Estimated by a model fitted to DFT

Crystal & Space group & System & Theory & Remark & Result \\
\hline
3C-SiC & - & Ta on Si's site next to interstitial H & ML-predicted HSE06 & - & binding energy (positive if they attract) (between neutral defects) 2.14 eV \\
BN & F-43m & substitutional As on the B sublattice next to substitutional Ti on the B sublattice & ML-estimated HSE06 & - & equilibrium binding energy at mid-gap -0.65 eV \\
monoclinic HfO2 & P21/c & nickel atom at an interstitial site beside selenium on the oxygen site & estimated HSE06 & - & association energy for Se_O(0) + Ni_i(-2) → Se_O–Ni_i(-2) 0.87 eV \\
fluorite-type CoSi2 & - & P_Co + V_Co complex & ML-predicted r2SCAN & - & hopping barrier for long-range diffusion 3.02 eV \\
Hf0.5Zr0.5O2 in hafnia's polar orthorhombic form, with Hf and Zr in alternate (001) planes & - & manganese replacing a hafnium atom paired with a Si_Hf substitution & surrogate HSE06 & - & binding energy (positive if they attract) (Fermi level at mid-gap) 0.35 eV \\
α-Al2O3 & - & Ge substituting for Al as a nearest neighbour of the Cu interstitial & ML-HSE06 & - & reaction energy gain for Ge_Al(-1) + Cu_i(-1) → Ge_Al–Cu_i(-2) 1.55 eV \\
SnO & P4/nmm & Te hopping via vacancies, tetragonal, on O's site, paired with a vacancy of O, charge +2 & estimated HSE06 & - & long-range migration barrier 1.93 eV \\
Mo & Im-3m & Mo-site Be with an adjacent Mo vacancy, bcc & ML-r2SCAN & - & rate-limiting migration barrier 1.38 eV \\
β-Ga2O3 & - & Hf substituting for Ga directly beside Hf at a site normally held by Ga & ML-HSE06 & - & binding energy (positive if they attract) (between neutral defects) -0.32 eV \\
GaN & P63mc & B atom at an interstitial site [-1], wurtzite & estimated r2SCAN & - & energy barrier for diffusion (excluding formation) 1.88 eV \\
bixbyite In2O3 & - & complex of arsenic at an indium site and interstitial cobalt & ML-predicted HSE06 & shallow levels aren't counted & position of the +2/+1 level above the VBM 1.92 eV \\
zinc-blende AlAs & - & one F atom in an interstitial position and a single Ca atom replacing Al side by side & ML-HSE06 & - & binding energy (positive if they attract) (Ca_Al(-1) + F_i(+1) → Ca_Al–F_i(0)) 0.84 eV \\
bixbyite Y2O3 & - & Ga_Y-Zr_Y complex & ML-estimated HSE06 & - & binding energy (positive if they attract) (Ga_Y(-2) + Zr_Y(+1) → Ga_Y–Zr_Y(-1)) 0.75 eV \\
wurtzite AlN & P63mc & Sn at a site normally held by Al adjacent to one W atom in place of a host Al atom & surrogate HSE06 & - & neutral binding energy 0.96 eV \\
silicon & - & Ge on Si's site next to K on Si's site & ML-estimated HSE06 & - & energy lowering upon pairing, Ge_Si(0) + K_Si(0) → Ge_Si–K_Si(0) 0.37 eV \\
tetragonal GeO2 & - & Ca on the Ge sublattice with P substituting for O as its nearest neighbour & ML-estimated HSE06 & shallow levels aren't counted & -2/-3 thermodynamic level (from VBM) 3.25 eV \\
β-Si3N4 & P63/m & Zr on the Si sublattice paired with a single S atom replacing N at nearest-neighbour distance & ML-estimated HSE06 & shallow levels aren't counted & ε(-2/-3) above the valence band maximum 5.46 eV \\
antiferrodistortive SrTiO3 & - & As at a site normally held by O paired with substitutional Lu on the Sr site at nearest-neighbour distance & ML-predicted HSE06 & shallow levels aren't counted & +6/+4 level below the conduction band minimum 1.97 eV \\
La2O3 & - & As_La-V_La pair in charge state -1, hexagonal & estimated r2SCAN & - & diffusion barrier 2.21 eV \\
fluorite CeO2 & - & Re-on-Ce substitution in the first coordination shell of the Cu-on-Ce substitution & ML-estimated HSE06 & - & binding energy of the neutral pair 5.47 eV \\
IGZO (InGaZnO$_{4}$) & P2/m & vanadium at an interstitial site paired with a gallium-on-zinc antisite defect, ordered alloy & ML-estimated HSE06 & - & E$_{bind}$ (Ga$_{Zn}^{+1}$ + vanadium$_{i}^{0}$ + e⁻ → (Ga$_{Zn}$–vanadium$_{i}$)$^{0}$, positive if bound) 0.31 eV \\
zircon, ZrSiO4 & - & complex of a single Mn atom replacing Si and Na substituting for Si at nearest-neighbour separation & estimated HSE06 & - & binding energy, neutral complex from neutral partners 1.36 eV \\
diamond (C) & - & complex of Be in place of one C atom and Se at a C site & estimated HSE06 & shallow levels aren't counted & depth of the +1/0 level below the CBM 4.44 eV \\
monoclinic ZrO2 & - & Se_O substitution paired with a K atom at an interstitial site & ML-estimated HSE06 & shallow levels aren't counted & ε(+3/+1) above the valence band maximum 1.54 eV \\
InP & - & -5 state of Cu_In with a neighbouring V_In, zinc-blende & ML-HSE06 & - & rate-limiting migration barrier 1.81 eV \\
low quartz (SiO2) & - & nearest-neighbour configuration of a single Na interstitial and Na at a site normally held by Si & ML-predicted HSE06 & - & reaction energy gain for Na_Si(-2) + Na_i(+1) → Na_Si–Na_i(-1) 3.04 eV \\
TiO2 & - & Fe on the Ti site paired with a Ti vacancy in the 0 charge state, rutile & surrogate r2SCAN & - & hopping barrier for long-range diffusion 1.87 eV \\
bulk 2H-MoS2 & - & nearest-neighbor pair of lithium substituting for molybdenum and carbon on the sulfur site & estimated HSE06 & - & energy released by the reaction C_S(0) + Li_Mo(0) + h⁺ → C_S–Li_Mo(+1) 1.93 eV \\
diamond-cubic Ge & Fd-3m & B_Ge-Zn_Ge pair & estimated HSE06 & - & binding energy (attraction positive) for B_Ge(-1) + Zn_Ge(-2) → B_Ge–Zn_Ge(-3) -0.6 eV \\
HfSiO4 & I41/amd & Fe on Si's site next to Sn on Hf's site & ML-estimated HSE06 & shallow levels aren't counted & ε(0/-1) referenced to the valence band edge 1.71 eV \\
zinc-blende SiGe & F-43m & Bi_Si substitutional defect and a single H interstitial side by side, an ordered alloy & ML-HSE06 & - & binding energy when E_F lies at mid-gap 0.71 eV \\
zinc-blende BAs & - & +1 state of Zr_B–V_B pair & estimated r2SCAN & - & migration enthalpy 3.86 eV \\